Machine-learning estimates, not calculations

Formula & Symmetry & Case & Method & Result \\
\hline
zinc-blende GaAs & - & Se substituting for As as a nearest neighbour of one Mn atom in an interstitial position & surrogate HSE06 & binding energy (positive if they attract) (Fermi level at mid-gap) -0.07 eV \\
hexagonal GaN & - & nearest-neighbor pair of a Na interstitial and a Ge atom occupying a Ga site & ML-predicted HSE06 & binding energy (positive if they attract) (between neutral defects) -0.36 eV \\
β-Si3N4 & - & La_Si-H_i complex & ML-estimated HSE06 & neutral complex dissociation energy 4.37 eV \\
InGaZnO4 & P2/m & Sn on Zn's site next to a vacancy of Zn, an ordered alloy & estimated HSE06 & binding energy in the neutral charge state 5.39 eV \\
In0.5Ga0.5As, with In and Ga in alternate (001) planes (the real alloy is mostly random) & - & substitutional hafnium on the indium sublattice next to lanthanum at an indium site & ML-HSE06 & binding energy for Hf_In(+1) + La_In(0) → Hf_In–La_In(+1) 0.04 eV \\
low quartz (SiO2) & - & complex of a F_O substitution and a K_i interstitial & ML-estimated HSE06 & binding energy (positive if they attract) (F_O(-1) + K_i(-1) → F_O–K_i(-2)) 0 eV \\
germanium & - & B on Ge's site next to Mg on Ge's site & ML-HSE06 & neutral-state association energy -0.39 eV \\
diamond cubic Si & Fd-3m & Fe at an interstitial site as a nearest neighbour of the V_Si defect & surrogate HSE06 & binding energy with the Fermi level at the valence band's top 1.27 eV \\
wurtzite AlN & - & Fe_Al substitutional defect directly beside As occupying one N site & ML-estimated HSE06 & association energy for As_N(0) + Fe_Al(-1) → As_N–Fe_Al(-1) 0.52 eV \\
monoclinic HfO2 & - & nearest-neighbour configuration of the H interstitial and Na at a site normally held by Hf & ML-HSE06 & binding energy associated with Na_Hf(-3) + H_i(+1) → Na_Hf–H_i(-2) 1.38 eV \\
wurtzite BeO & - & nearest-neighbour configuration of B occupying one Be site and Cl at a site normally held by O & ML-predicted HSE06 & binding energy for B_Be(+1) + Cl_O(+1) → B_Be–Cl_O(+2) -0.37 eV \\
zinc-blende GaP & - & 1NN complex of Ca occupying one Ga site with a single As atom replacing Ga & ML-HSE06 & charge-conserving binding energy for As_Ga(+2) + Ca_Ga(-1) → As_Ga–Ca_Ga(+1) 0.84 eV \\
rhombohedral LaAlO3 & R-3c & As on La's site next to a vacancy of O & estimated HSE06 & binding energy of the 0 complex 1.39 eV \\
bixbyite In2O3 & Ia-3 & As atom occupying an O site next to Si substituting for In & ML-estimated HSE06 & binding energy (positive if they attract) (As_O(+3) + Si_In(+1) → As_O–Si_In(+4)) 0.83 eV \\
bulk 2H-MoS2 & - & nearest-neighbour configuration of Ti on the Mo sublattice and a single Zr atom replacing Mo & ML-predicted HSE06 & E_B (neutral) 0.3 eV \\
rutile SnO2 & - & N_O-Ni_i pair & ML-predicted HSE06 & binding energy associated with N_O(0) + Ni_i(+2) → N_O–Ni_i(+2) 0.47 eV \\
bixbyite Y2O3 & - & S at a site normally held by O and Zr on the Y sublattice on neighbouring sites & ML-HSE06 & binding energy of the neutral pair 0.57 eV \\
wurtzite ZnO & - & N on O's site next to Nb on Zn's site & surrogate HSE06 & reaction energy gain for N_O(-1) + Nb_Zn(+3) → N_O–Nb_Zn(+2) 2.29 eV \\
monoclinic ZrO2 & - & nearest-neighbor pair of Zn substituting for Zr and substitutional Se on the O sublattice & estimated HSE06 & pair binding energy (Se_O(+4) + Zn_Zr(+1) → Se_O–Zn_Zr(+5)) 2.42 eV \\
BN & F-43m & single O atom replacing N immediately neighbouring I at a site normally held by N & ML-predicted HSE06 & binding energy (positive if they attract) (Fermi level at the valence band's top) -1.3 eV \\
Si2N2O & Cmc21 & C on O's site next to In on Si's site & ML-estimated HSE06 & binding energy (positive if they attract) (Fermi level at the conduction band's bottom) -1.39 eV \\
Hf0.5Zr0.5O2 in hafnia's polar orthorhombic form, with Hf and Zr in alternate (001) planes & - & Ta-on-Hf substitution immediately neighbouring Re substituting for Hf & ML-predicted HSE06 & binding energy for E_F pinned at mid-gap 0.01 eV \\
monoclinic Ga2O3 & - & nearest-neighbour pair of a vacancy on the O sublattice and the Ta_Ga substitutional defect & ML-HSE06 & fixed-charge binding energy for Ta_Ga(+2) + v_O(+2) → Ta_Ga–v_O(+4) -1.37 eV \\
SiGe, ordered as zinc blende (the real alloy is random) & - & complex of Ga on the Si site and Mg substituting for Si & estimated HSE06 & binding energy (positive if they attract) (Fermi level at the valence band's top) 0.18 eV \\
4H-SiC & - & complex of an Al_Si substitution and Zn replacing a C atom & ML-HSE06 & binding energy (positive if they attract) (between neutral defects) 1.59 eV \\
α-Al2O3 & - & O monovacancy immediately neighbouring the C_i defect & ML-predicted HSE06 & binding energy with pair and constituents neutral 2.8 eV \\
quartz-type GeO2 & - & nearest-neighbor pair of Hf substituting for Ge and an Ag_Ge substitution & estimated HSE06 & charge-conserving binding energy for Ag_Ge(-2) + Hf_Ge(0) → Ag_Ge–Hf_Ge(-2) 0.51 eV \\
HfSiO4 & I41/amd & Ge on Hf's site next to interstitial vanadium (V, which isn't a vacancy) & ML-estimated HSE06 & association energy for Fermi energy at the conduction band edge (energy released on pairing) 0.25 eV \\
zinc-blende ZnTe & - & complex of a P_Zn substitution and interstitial Co & ML-estimated HSE06 & binding energy when E_F lies at mid-gap 0.7 eV \\
alpha-SnO & P4/nmm & nearest-neighbour pair of In on the Sn sublattice and Si substituting for O & ML-HSE06 & association energy for In_Sn(-1) + Si_O(0) → In_Sn–Si_O(-1) 0.17 eV \\
zinc-blende GaSb & F-43m & vacancy of Sb next to interstitial vanadium (V, which isn't a vacancy) & estimated HSE06 & pairing energy (Fermi level in the middle of the gap, positive if bound) 1.36 eV \\
ZrSiO4 & I41/amd & Be on Si's site next to Sb on Zr's site & estimated HSE06 & binding energy (positive if they attract) (Be_Si(+1) + Sb_Zr(+1) → Be_Si–Sb_Zr(+2)) 0.05 eV \\